Values estimated by a neural network for possibly hypothetical materials

When crystalline Ti3AlN4 on HfO2, with 4.5 O/nm² at the interface is calculated with ML-r2SCAN (remark: a learned potential made the glass; this method failed a lab check), the eWF is 4.84 eV.
We ran ML-r2SCAN on crystalline Ti3YN4 on amorphous ZrO2 with 2 O/nm² between them (remark: a learned potential made the glass; this method failed a lab check) and found that its eWF is 3.84 eV.
When SbHf on ZrO2 is calculated with ML-r2SCAN (remark: a learned potential made the glass; this method failed a lab check), the eWF is 3.76 eV.
We ran ML-r2SCAN on crystalline TiIrC2 on Al2O3 (remark: a learned potential made the glass; this method failed a lab check) and found that its eWF is 4.51 eV.
We ran ML-r2SCAN on crystalline HfTa on HfO2 (remark: a learned potential made the glass; this method failed a lab check) and found that its eWF is 3.60 eV.
When crystalline HfMoN2 on Al2O3 is calculated with ML-r2SCAN (remark: a learned potential made the glass; this method failed a lab check), the eWF is 3.33 eV.
We ran ML-r2SCAN on crystalline CrNi on amorphous HfO2 with 2 O/nm² between them (remark: a learned potential made the glass; this method failed a lab check) and found that its eWF is 4.45 eV.
We ran ML-r2SCAN on Co3Lu on ZrO2 (remark: a learned potential made the glass; this method failed a lab check) and found that its eWF is 3.75 eV.
We ran ML-r2SCAN on ZrW on Al2O3, with 4.5 O/nm² at the interface (remark: a learned potential made the glass; this method failed a lab check) and found that its eWF is 3.78 eV.
When ZrCo on SiO2 is calculated with ML-r2SCAN (remark: a learned potential made the glass; this method failed a lab check), the eWF is 3.52 eV.
We ran ML-r2SCAN on Ta3Hf on amorphous ZrO2 with 4.5 O/nm² between them (remark: a learned potential made the glass; this method failed a lab check) and found that its eWF is 3.77 eV.
We ran ML-r2SCAN on largely disordered Rh3Y on ZrO2, with 2 O/nm² at the interface (remark: a learned potential made the glass; this method failed a lab check) and found that its eWF is 4.18 eV.
We ran ML-r2SCAN on crystalline Tc3Au on SiO2 (remark: a learned potential made the glass; this method failed a lab check) and found that its eWF is 4.57 eV.
We ran ML-r2SCAN on Ti3Sc on SiO2 (remark: a learned potential made the glass; this method failed a lab check) and found that its eWF is 3.47 eV.
When ScTa on amorphous Al2O3 is calculated with ML-r2SCAN (remark: a learned potential made the glass; this method failed a lab check), the eWF is 3.46 eV.
We ran ML-r2SCAN on Be3Nb on HfSiO4 (remark: a learned potential made the glass; this method failed a lab check) and found that its eWF is 3.97 eV.
When largely disordered PbTa on amorphous HfO2 with 4.5 O/nm² between them is calculated with ML-r2SCAN (remark: a learned potential made the glass; this method failed a lab check), the eWF is 4.16 eV.
When MoPd on HfO2 is calculated with ML-r2SCAN (remark: a learned potential made the glass; this method failed a lab check), the eWF is 4.33 eV.
When TiN on HfO2 is calculated with ML-r2SCAN (remark: a learned potential made the glass; this method failed a lab check), the eWF is 3.62 eV.
We ran ML-r2SCAN on Sr on SiO2 (remark: a learned potential made the glass; this method failed a lab check) and found that its eWF is 2.86 eV.
We ran ML-r2SCAN on crystalline Lu3TaN4 on Al2O3, with 4.5 O/nm² at the interface (remark: a learned potential made the glass; this method failed a lab check) and found that its eWF is 4.16 eV.
We ran ML-r2SCAN on largely disordered Sc3Ni on ZrO2 (remark: a learned potential made the glass; this method failed a lab check) and found that its eWF is 3.53 eV.
We ran ML-r2SCAN on Y3Ta on amorphous ZrO2 (remark: a learned potential made the glass; this method failed a lab check) and found that its eWF is 3.57 eV.
When Mo3Si on HfO2, with 4.5 O/nm² at the interface is calculated with ML-r2SCAN (remark: a learned potential made the glass; this method failed a lab check), the eWF is 4.39 eV.
When crystalline Ag3Fe on ZrO2 is calculated with ML-r2SCAN (remark: a learned potential made the glass; this method failed a lab check), the eWF is 4.18 eV.
We ran ML-r2SCAN on Os3Ti on amorphous Al2O3 with 7 O/nm² between them (remark: a learned potential made the glass; this method failed a lab check) and found that its eWF is 5.16 eV.
When crystalline AgCd on ZrO2 is calculated with ML-r2SCAN (remark: a learned potential made the glass; this method failed a lab check), the eWF is 4.03 eV.
When Al3Ru on ZrO2, with 2 O/nm² at the interface is calculated with ML-r2SCAN (remark: a learned potential made the glass; this method failed a lab check), the eWF is 3.65 eV.
When crystalline Ti3IrN4 on HfO2 is calculated with ML-r2SCAN (remark: a learned potential made the glass; this method failed a lab check), the eWF is 3.87 eV.
We ran ML-r2SCAN on CrTi on Al2O3, with 2 O/nm² at the interface (remark: a learned potential made the glass; this method failed a lab check) and found that its eWF is 3.72 eV.
We ran ML-r2SCAN on crystalline Tc3Ta on HfO2, with 4.5 O/nm² at the interface (remark: a learned potential made the glass; this method failed a lab check) and found that its eWF is 4.40 eV.
When crystalline Ti3ScN4 on amorphous Al2O3 is calculated with ML-r2SCAN (remark: a learned potential made the glass; this method failed a lab check), the eWF is 3.36 eV.